Formula, Functional, Remark, Result
rhombohedral BaSnF6(10-10)/trigonal SrZn2As2(10-11) heterojunction, ML-r2SCAN+rVV10 with HSE06 band edges, -, valence band offset ΔEv (positive if lower in SrZn2As2) -7.0 eV
Zn31Ga17Te13S39 glass, ML-r2SCAN+rVV10, a learned potential made the glass, density ρ 4.4 g/cm³